Calculated results with some random noise added

Formula, System, Method, Remark, Result
β-Ga2O3, F substitutional on O adjacent to a S substitutional on O, approximate HSE06 hybrid DFT, the host may rearrange around F_O–S_O(+5); F_O–S_O(+5) may not be converged, transition level (5+/3+) below Ec 2.89 eV
monoclinic HfO2, Ba substitutional on Hf adjacent to a Sr substitutional on Hf, approximate HSE06 hybrid DFT, the host may rearrange around Ba_Hf–Sr_Hf(0); the host may rearrange around Ba_Hf(0); the host may rearrange around Sr_Hf(0), pairing energy (positive means attraction) for neutral defects 2.32 eV